Rough figures, taken from calculations and perturbed at random

Task: estimate the approximate HSE06 result for the F_O-Zr_Hf pair in ferroelectric orthorhombic HfO2 (remark: some electrons of F_O–Zr_Hf(-3) may be the host's own).
Answer: binding energy of the complex formed via F_O(-1) + Zr_Hf(-1) + e⁻ → F_O–Zr_Hf(-3) 1.25 eV